Estimates for ideal, clean interfaces

surrogate r²SCAN+rVV10 run on Pm-3m TiTc(110) deposited on Pnma NiGe(011) finished: ideal work of separation = 3.33 J m-2
surrogate r²SCAN+rVV10 run on I-42d CdSnP₂(100) deposited on F-43m BeTe(110) finished: ideal work of separation = 0.51 J m-2
surrogate r²SCAN+rVV10 run on Fm-3m Au(111) deposited on R-3m Bi₃Se₄(0001) finished: ideal work of separation = 0.69 J m-2
surrogate r²SCAN+rVV10 run on P63/mmc V2AlC(0001) on Im-3m K(111) finished: ideal work of separation = 1.18 J m-2
surrogate r²SCAN+rVV10 run on Fm-3m InTe(100) deposited on I4₁/amd ThCl₄(101) (remark: this method failed a lab check: work of separation) finished: ideal work of separation = 0.21 J m-2
surrogate r²SCAN+rVV10 run on F-43m InP(110) deposited on P2₁/c As₂Se₃(010) finished: ideal work of separation = 0.39 J m-2
surrogate r²SCAN+rVV10 run on P6₃/mmc Ti(0001) deposited on I4/mcm Co₂B(211) finished: ideal work of separation = 5.37 J m-2
surrogate r²SCAN+rVV10 run on Fm-3m YN(100) deposited on P-43m Cu₃TaS₄(100) finished: ideal work of separation = 1.18 J m-2
surrogate r²SCAN+rVV10 run on Pm-3n V₃Ge(110) deposited on R-3m Bi(01-12) finished: ideal work of separation = 2.74 J m-2
surrogate r²SCAN+rVV10 run on P4/mmm TiAl(001) deposited on I4₁/amd ThCl₄(101) (remark: this method failed a lab check: work of separation) finished: ideal work of separation = 1.18 J m-2
surrogate r²SCAN+rVV10 run on Im-3m Mo(100) deposited on Pm-3m ScF₃(110) (remark: this method failed a lab check: work of separation) finished: ideal work of separation = 1 J m-2
surrogate r²SCAN+rVV10 run on Pm-3m HoRh(111) deposited on Fm-3m DyH₂(111) finished: ideal work of separation = 2.05 J m-2
surrogate r²SCAN+rVV10 run on Pnma TiB(001) deposited on I4/mcm Ir₃Si(110) finished: ideal work of separation = 5.91 J m-2
surrogate r²SCAN+rVV10 run on I4/mmm In(001) deposited on Pm-3m NbIr₃(110) finished: ideal work of separation = 3.74 J m-2
surrogate r²SCAN+rVV10 run on Pm-3m MgAg(100) deposited on I4/mmm TiAl₃(101) finished: ideal work of separation = 2.53 J m-2
surrogate r²SCAN+rVV10 run on Fm-3m Ca(111) deposited on P2₁3 PtAl(100) finished: ideal work of separation = 2.38 J m-2